Learned estimates of DFT results

[ML-r2SCAN with hybrid band edges] amorphous Ti0.9Hf0.1O2 on GaN (remark: a learned potential made the glass; this method failed a lab check): conduction band discontinuity ΔEc (positive if higher in the insulator) = 0.65 eV
[ML-r2SCAN with hybrid band edges] a-Ta0.7Lu0.3O2.2 in contact with GaN (remark: a learned potential made the glass; this method failed a lab check): conduction band discontinuity ΔEc (positive if higher in the insulator) = 1.50 eV
[ML-r2SCAN with hybrid band edges] a-Sr0.6Sn0.4O1.4 in contact with ML WSe2 (remark: a learned potential made the glass; this method failed a lab check): conduction band discontinuity ΔEc (positive if higher in the insulator) = 1.25 eV
[ML-r2SCAN with hybrid band edges] a-Ta0.6Ga0.4O2.1 in contact with 4H-SiC (remark: a learned potential made the glass; this method failed a lab check): conduction band discontinuity ΔEc (positive if higher in the insulator) = 0.49 eV